Estimates, from a fitted model

For each compound: ML-estimated longitudinal sound speed [km/s]; ML-estimated enthalpy of formation ΔH_f [eV atom⁻¹]; ML-estimated modulus of elasticity [GPa]; ML-estimated melting point [kelvin]
AgInGeS₄: 3.65, -0.54, 44.3, 1072
Mn₀.₉₆Al₀.₀₄ intermetallic: 5.5, -0.07, 187, 1472
Mn0.05Fe2.95Ge [P63/mmc]: 5.2, -0.11, 160, 1434
titanium palladium tin sulfide (TiPd₀.₅Sn₀.₅S₃): 4.47, -1.03, 64, 1194
Ti₀.₈₅Si₀.₁₅CoSb: 5.7, -0.63, 195, 1657
Zn₂AsSn₂BiSb₄: 3.35, -0.10, 58, 712
lutetium palladium cobalt antimonide (LuPd₀.₉₆Co₀.₀₄Sb): 4.15, -1.10, 122, 1701
zinc platinum nickel antimonide (ZnPtNi₂Sb₂): 4.39, -0.38, 134, 1221
V2MoC: 7.2, -0.35, 305, 2318
Ti₂BS [P6₃/mmc, hexagonal]: 8.2, -1.24, 270, 2242
nickel rhenium oxide (NiReO₃): 6.1, -1.46, 236, 1750
Ba₀.₉₂Si₅.₂Ni₄Sb₆.₈: 4.85, -0.30, 118, 1201
indium cobalt antimonide (InCoSb): 4.46, -0.12, 126, 1145
Ru1.5Ge0.5O3: 6.8, -1.22, 222, 1577
rubidium yttrium bromide (RbYBr₄): 2.46, -2.15, 17.4, 910
Zn₂CH₂O₅: 5.3, -1.53, 71, 945
AsPTeSe₂: 2.86, -0.10, 33.2, 642
LuCo0.01Ni0.99Sb: 4.46, -0.92, 151, 1772
strontium iron nickel arsenide (SrFeNiAs₂) [I4/mmm, tetragonal]: 4.16, -0.65, 83, 1345
molybdenum arsenide (Mo₂As): 5.6, -0.18, 218, 1842
CdPbO3: 4.53, -1.14, 105, 1395
CeLa₅IO₁₁: 5.4, -3.41, 137, 2172
lutetium cobalt nickel phosphide (LuCo₀.₀₆Ni₀.₉₄P): 4.96, -1.20, 182, 1856
Rb₂ClF₅: 2.83, -1.84, 20.9, 518
NdGeB₃: 6.4, -0.58, 226, 2110
Si3SnTe4: 3.14, -0.19, 39.6, 831
Mg₁.₆Be₀.₄Ge₀.₇₉Sn₀.₂Sb₀.₀₁: 5.9, -0.28, 103, 1224
Na2In2AgP3: 4.12, -0.39, 60, 1002
calcium cerium antimonide (CaCeSb): 3.88, -1.02, 68, 1942
Tm₃Hf₂C₃N₂: 5.7, -1.35, 301, 2923
gallium arsenide (GaAs₄): 4.10, -0.16, 79, 876
tricobalt nitride [Pnma, orthorhombic]: 6.1, 0.03, 207, 1293